Machine-learning estimates, not calculations

surrogate r2SCAN+rVV10 predicts that Pm-3m LaZn(110) on P-421c Pd4S(100) has an interfacial work of separation of 3.6 J/m^2. surrogate r2SCAN+rVV10 gives a cubic Al(100)/hexagonal Nb4AlC3(0001) junction an interfacial work of separation of 4.1 J/m^2. surrogate r2SCAN+rVV10 predicts that a cubic SrHg(100)/cubic Au(111) junction has an interfacial work of separation of 2.3 J/m^2. surrogate r2SCAN+rVV10 predicts that a cubic TaIr3(111)/cubic Pd3Sn(111) junction has an interfacial work of separation of 4.5 J/m^2.